Calculated results with some random noise added

HfZrO4 (Pc), Ta on Hf's site next to interstitial O, an ordered alloy | approximate HSE06 hybrid DFT | ε(+1/−1) − E_v 2.29 eV
indium gallium zinc oxide (InGaZnO4) (P2/m), nitrogen-vacancy pair (N_O–V_Ga), atomically ordered alloy | approximate HSE06 hybrid DFT (remark: the host may rearrange around N_O–v_Ga(+4); N_O–v_Ga(+4) may not be converged; the host may rearrange around N_O–v_Ga(+2)) | ε(+4/+2) − E_v 1.49 eV
w-aluminium nitride, zirconium-nitrogen pair (Zr_Al–N_i) | approximate HSE06 hybrid DFT | ε(+1/0) − E_v 1.57 eV
α-Al2O3 (R-3c), Zr on Al's site next to Zr on Al's site | approximate HSE06 hybrid DFT | ε(−1/−2) − E_v 7.73 eV
4H-carborundum (P63mc), phosphorus-for-carbon substitution next to a vanadium-for-silicon substitution | approximate HSE06 hybrid DFT (remark: at or just beyond a band edge in HSE06) | ε(0/−1) − E_v 3.41 eV
hafnium dioxide (HfO2) (Pca21), carbon-carbon pair (C_O–C_O) | approximate HSE06 hybrid DFT (remark: C_O–C_O(+4) may not be converged; a level of C_O–C_O may be missing) | ε(+4/+2) − E_v 2.01 eV
wurtzite GaN (P63mc), vacancy of Ga next to a vacancy of N | approximate HSE06 hybrid DFT | ε(−1/−2) − E_v 2.12 eV
wurtzite zinc(II) oxide (P63mc), fluorine-vacancy pair (F_O–V_Zn) | approximate HSE06 hybrid DFT | ε(0/−1) − E_v 1.14 eV
sinoite (disilicon dinitride oxide), fluorine-vacancy pair (F_O–V_O) | approximate HSE06 hybrid DFT (remark: at or just beyond a band edge in HSE06) | ε(−2/−3) − E_v 6.77 eV
zinc-blende ZnSe (F-43m), Al on Zn's site next to Al on Zn's site | approximate HSE06 hybrid DFT (remark: at or just beyond a band edge in HSE06) | ε(+2/0) − E_v 2.09 eV
fluorite calcium difluoride, yttrium-fluorine pair (Y_Ca–F_i) | approximate HSE06 hybrid DFT (remark: the host may rearrange around Y_Ca–F_i(-1); the host may rearrange around Y_Ca–F_i(-2)) | ε(−1/−2) − E_v 9.4 eV
diamond (carbon), oxygen-oxygen pair (O_C–O_C) | approximate HSE06 hybrid DFT | ε(+2/+1) − E_v 1.74 eV